Rough figures, taken from calculations and perturbed at random

## 4H-SiC, Sc_Si-C_i pair
approximate HSE06 results
association energy for Sc_Si(-1) + C_i(+1) → Sc_Si–C_i(0): 1 eV

## bulk hexagonal BN, C occupying one B site with Al substituting for B as its nearest neighbour
approximate HSE06 results
remark: some electrons of Al_B–C_B(-2) may be the host's own; the host may rearrange around Al_B–C_B(-2); some electrons of Al_B(-2) may be the host's own
binding energy of the complex formed via Al_B(-2) + C_B(0) → Al_B–C_B(-2): 0.1 eV

## polar orthorhombic HfO2, nearest-neighbour configuration of Zr occupying one Hf site and one Mg atom in place of a host Hf atom
approximate HSE06 results
remark: the host may rearrange around Mg_Hf(0)
binding energy of the neutral pair: 0.53 eV

## α-Al2O3, interstitial H atom with one O atom in an interstitial position as its nearest neighbour
approximate HSE06 results
stabilization energy of the pair in H_i(+1) + O_i(0) → H_i–O_i(+1): 0.41 eV